La₂Li₃C₃N₁₅ (space group R3̄c), missing N atom by ML-r2SCAN with HSE06 band edges (remark: further charges may be stable) -> (1−/0) charge transition level above the VBM 4.1 eV
ZnBaO₂ (space group P3₁21), Li dopant on a Zn site by ML-r2SCAN with HSE06 band edges (remark: further charges may be stable) -> (1−/0) charge transition level above the VBM 0.8 eV
Ga2SbAs (space group I-42d), C on Sb's site by ML-r2SCAN+rVV10 with HSE06 band edges (remark: further charges may be stable) -> (1−/0) charge transition level above the VBM 0.0 eV
Ti₂ZnCaO₆ (space group C2/c), missing Ti atom by ML-hybrid DFT (HSE06) (remark: further charges may be stable) -> (1−/0) charge transition level above the VBM 2.1 eV
Ac2PaTlS3O3 (space group Cm), F on S's site by ML-r2SCAN+rVV10 with HSE06 band edges (remark: further charges may be stable) -> (1−/0) charge transition level above the VBM 2.6 eV
ordered CuAlSe₀.₅S₁.₅ (space group C2), O dopant on a S site by ML-hybrid DFT (HSE06) (remark: further charges may be stable) -> (1−/0) charge transition level above the VBM 2.5 eV
Pb₂GeTeSe₂ (space group P3m1), In dopant on a Te site by ML-r2SCAN+rVV10 with HSE06 band edges (remark: further charges may be stable) -> (1−/0) charge transition level above the VBM 0.0 eV
Hf₂SN₂ (space group I4/mmm), Al dopant on a Hf site by ML-r2SCAN with HSE06 band edges (remark: further charges may be stable) -> (1−/0) charge transition level above the VBM 0.1 eV